Output of a DFT surrogate for possibly hypothetical materials:

With ML-DD-r2SCANH with spin-orbit coupling, we obtain for Li2TiN2 (P-3m1) a predicted band-gap energy of 1.7 eV.
Calculations on ZnCdGa4Se4S4 (Fd-3m) with ML-HSEsol yield a predicted band-gap energy of 1.4 eV.
Calculations on TbAlCa (I4/mmm) with ML-hybrid DFT (HSE06) (remark: 4f levels left out) yield a predicted band-gap energy of 0.0 eV.
With ML-hybrid DFT (HSE06), we obtain for ZnSbO2Br (P2_1/m, No. 11) a predicted band-gap energy of 3.6 eV.